Within ML-r²SCAN, Ta5NbNi6W7 (P-3m1, no. 164) (remark: without LO-TO splitting) is found to have an ω_max(Γ) of 280 1/cm.
Within ML-r2SCANh, a V_{Na}^{0} center in NaSrCrH6 (F-43m, no. 216) (Na-rich) is found to have a formation energy E_f of 3.17 eV.
RuAuZn2 (P4/mmm, no. 123) was studied in ML-r²SCAN, where its plasma frequency equals 5.07 eV.
a Pd3B/diamond(001) Schottky contact was studied in ML-r²SCAN, where its interfacial energy equals 4.24 J m⁻².
BaSrMg2Ni2H12 (I4mm, no. 107) was studied in ML-r²SCAN, where its shear modulus of elasticity equals 32.6 GPa.
Within ML-r²SCAN, Ba2ZrGe2Te8 (P-4, no. 81) is found to have a predicted E_gap of 0.59 eV.
Rb3K2IO6 (C2/m) was studied in ML-r²SCAN, where its predicted E_gap equals 2.42 eV.
Li2AgVO4 (P2_1/m, no. 11) was studied in ML-r2SCAN+rVV10, quasi-harmonic to first order, where its r²SCAN orientation-averaged coefficient of linear thermal expansion at 300 K equals 16.2 ppm/°C.
A N_{S} center in wurtzite-stannite Cu2HgSiS4 was studied in ML-DD-RSH-CAM (remark: further charges may be stable), where its (0/−1) charge transition level above the VBM equals 1.28 eV.
Within ML-r²SCAN, lithium triniobate (LiNb3O8) (P2_1/c, no. 14) (remark: without LO-TO splitting) is found to have an ω_max(Γ) of 913 1/cm.
Within ML-r²SCAN, La2CoPdC (P4/mmm, no. 123) is found to have a predicted E_gap of 0.00 eV.
Se migration by the interstitial mechanism in CdMg3Se4 (P-43m) (path: the easiest) was studied in ML-HSE06 on a learned potential's paths, where its migration barrier equals 0.49 eV.
a NiAl(110) coating on GaPO4(01−12) was studied in ML-r2SCAN+rVV10 (remark: this method failed a lab check), where its work of separation W_sep equals 0.89 J m⁻².
AsHoTe (P3m1) was studied in ML-r2SCAN+rVV10, where its plasma frequency equals 2.60 eV.
TiNb4CdGa6Ni39 (P4/mmm) was studied in ML-LDA, where its shear modulus of elasticity equals 107 GPa.
Within ML-r²SCAN, SrCaMg4Cu8 (P3m1) is found to have a plasma frequency of 4.90 eV.
Within ML-r2SCAN+rVV10, tantalum monosulfide (TaS) (P-6m2, no. 187) is found to have a predicted E_gap of 0.00 eV.
Within ML-HSE06, C10H21NO7Zn (Cmcm) is found to have a predicted E_gap of 6.18 eV.
Ti4LiAlSb2 (P-6m2, no. 187) was studied in ML-r²SCAN, where its heat of formation equals -0.42 eV/atom.
Within ML-r2SCAN+U, FeTiTaO6 (P42nm) (at 300 K) is found to have a lattice thermal conductivity κl in the absence of isotopic disorder of 5.5 W m⁻¹ K⁻¹.
Mg13Co3S16 (Pm-3m, no. 221) was studied in ML-HSE06, where its heat of formation equals -1.41 eV/atom.
A dilute Sb dopant in fcc gold was studied in ML-r²SCAN, where its impurity solution energy relative to its pure element equals 0.60 eV.
Within ML-r2SCAN+rVV10 with HSE06 band edges, the trigonal ZrSe2(0001)/palmierite-type Sr3V2O8(0001) heterojunction is found to have a valence band offset Ev(ZrSe2) − Ev(Sr3V2O8) of 0.19 eV.
a HfH2/Ge(111) Schottky contact was studied in ML-r2SCAN with HSE06 band edges (remark: this method failed a lab check), where its electron Schottky barrier equals 0.49 eV.